Ni8Al12O25(O2) (Cmm2, orthorhombic), (110) slab by ML-r²SCAN -> surface energy 1.7 J/m²